To the reader: each result here is what a machine-learned model estimates the named functional would give, not a calculation or measurement. Some random noise has been added.

Modelling an interstitial Cu atom attached to the dopant-decorated vacancy Bi3V in Ge (remark: all defects neutral) with estimated HSE06, one finds that the interstitial trapping energy is 1.4 eV.
Based on estimated HSE06, the binding energy for the Au-on-Si substitution directly beside the H-on-Si substitution in SiGe (F-43m) (remark: all defects neutral) is estimated at about 0.7 eV.
The capture energy (drop in energy on adding one neutral interstitial to the neutral cluster) that estimated HSE06 assigns to the Au interstitial trapped by the vacancy-dopant cluster Zn2V in germanium is 4.27 eV.
The pair dissociation energy (energy needed to split the neutral pair into isolated neutral defects) that estimated HSE06 assigns to H substituting for Ge directly beside a substitutional Re atom in germanium is about 1.6 eV.
Going by estimated HSE06, the interstitial binding energy (relative to the existing neutral cluster and a distant neutral interstitial, positive if bound) for a vacancy whose nearest neighbours include one Bi in silicon with the Mn interstitial attached should be 2.4 eV.
The predicted incremental interstitial binding energy for the complex formed when the Ni interstitial joins a complex of one vacancy and two B on adjoining lattice sites in Ge (Fd-3m) (remark: all defects neutral), using estimated HSE06, is about 3.2 eV.
Applied to the Re_Si substitutional defect and the Pd interstitial side by side in SiGe, estimated HSE06 gives the neutral-state binding energy as 1.4 eV.
In this work, the binding energy (cost of moving the two defects far apart, all species neutral) for the Pt_i defect directly beside an extra Zr atom between lattice sites in SiGe, ordered as zinc blende (the real alloy is random) at the estimated HSE06 level is about 1.5 eV.
Evaluating the pair stabilization energy (energy saved by combining two neutral defects into a neutral complex) for a pair of adjacent defects in SiGe (F-43m) comprising an interstitial Ag atom and a single N interstitial with estimated HSE06 gives 1.2 eV.
The entry for the F interstitial held at the S4V complex in germanium records the estimated HSE06 trapping energy (energy released when the neutral cluster binds one more neutral interstitial) as about 1.26 eV.
The entry for a vacancy decorated with one Ga and two S on adjacent substitutional sites in Ge (Fd-3m) records the estimated HSE06 overall cluster binding energy (all species neutral, positive when more stable than the fully separated parts) as about 5.1 eV.
Note that the estimated HSE06 overall binding energy for a complex of one vacancy and two Se and one N on adjoining lattice sites in germanium (remark: all defects neutral) is about 5.9 eV.
With exchange and correlation described by estimated HSE06, the neutral complex binding energy for Ta at a site normally held by Ge directly beside Hf on the Si sublattice in SiGe is 1.8 eV.
The estimated HSE06 data give the interstitial binding energy (relative to the existing neutral cluster and a distant neutral interstitial, positive if bound) for the Al_i defect added to a vacant site bordered by three Si in substitutional positions in germanium as 5.6 eV.
Property: total cluster binding energy; system: a dopant-vacancy complex of composition SeIn3V in Ge (Fd-3m) (remark: all defects neutral); estimated HSE06 value: about 5.45 eV.
At the estimated HSE06 level, the neutral binding energy (referenced to the two isolated neutral defects, positive if pairing is favoured) for the first-neighbour pair formed by Al substituting for Si and Li at an interstitial site in SiGe, ordered as zinc blende (the real alloy is random) is 1.6 eV.
